Fe2Ni7GeSe2O18 in R-3 / ML-r2SCAN+U and HSE06 / static relative permittivity: 11.2
Rh3Ir2Al5 in R-3m / ML-DFT-r2SCAN / bulk resistivity at room temperature: 5.6 μΩ cm
TiV2O7 in P-1, Nb_{V} / ML-r2SCAN with HSE06 band edges (remark: further charges may be stable) / (1+/0) CTL above the VBM: 1.04 eV
La7FeTa8O8N16 in Cm, (12-1) surface / ML-DFT-r2SCAN / surface energy: 1.49 J/m2
crystalline Os/a-ZrO2 / ML-DFT-r2SCAN (remark: a learned potential made the glass) / W_sep (unrelaxed): 1.74 J/m2
Ba2NiSi in Pmc2_1 / ML-DFT-r2SCAN / rigidity modulus: 9.8 GPa
Nb2Au in P2/c / ML-DFT-r2SCAN / enthalpy of formation: -0.09 eV/atom
Pd2Ti2VIn in P4/mmm, (110) slab / ML-DFT-PBEsol / vacuum work function: 4.35 eV
BaPdSc2O6 in P2, T = 300 K / ML-DFT-r2SCAN / isotope-pure lattice thermal conductivity (LTC): 4.9 W/(m K)
monoclinic Sc2Si2O7(010)/palmierite-type Sr3V2O8(0001), coincidence cell 2 / ML-r2SCAN+rVV10 with HSE06 band edges / valence band offset of Sc2Si2O7 with respect to Sr3V2O8: 0.25 eV
CoAl(110) on CaF2(110) (fluorite structure) / ML-r2SCAN+rVV10 with HSE06 band edges / n-SBH: 3.82 eV
LiMgScTeO6 in P1 / ML-DFT-r2SCAN / enthalpy of formation: -2.40 eV/atom
Ba3Y8GaAg3S18 in P2_1/c / ML-DFT-HSE06 / high-frequency dielectric constant ε∞: 5.82
MnAgHgPdAu2 in Ama2, (102) surface / an ML model of the study of adsorption in HSE06+D4 (starting from r2SCAN+rVV10's structures) / COOH adsorption energy (HSE06+D4): -0.84 eV
CoSi/AlGaN2(0001) Schottky contact / ML-r2SCAN with HSE06 band edges (remark: this method failed a lab check) / n-SBH: 1.66 eV
Ru3Pd13Sb16 in P2/m, (001) slab / ML-RPBE / RPBE ΔE_ads(*S): -0.08 eV
Sc3Pd2Ga3 in P-62m / ML-DFT-r2SCAN / plasma energy: 4.24 eV
fcc Au(111) contact on trigonal SrZn2P2(10-11) / ML-r2SCAN+rVV10 with HSE06 band edges (remark: this method failed a lab check) / n-SBH: 0.96 eV
CsAlPH in P6_3mc / ML-DFT-r2SCAN / enthalpy of formation: -0.57 eV/atom
β-BeO2H2(101)/monoclinic AsS2(100) / ML-r2SCAN+rVV10 with HSE06 band edges / valence band offset of BeO2H2 with respect to AsS2: -2.71 eV
Ca2RuRhSi in Imm2, (010) slab / ML-DFT-r2SCAN / vacuum work function: 2.18 eV
RbYMo2O8 in Amm2, O_{i} / ML-DFT-HSE06 (remark: further charges may be stable) / (1+/0) CTL above the VBM: 1.51 eV
CoPd9Au2 in P4/mmm, paired Co-on-Au and Au-on-Co antisites, charge: 0 / ML-DFT-r2SCAN / formation energy of a pair of neighbouring anti-site defects: 0.10 eV
Ti3MoN5 in Cmcm, (100) slab / ML-RPBE / *OH adsorption energy ΔE from RPBE: -0.87 eV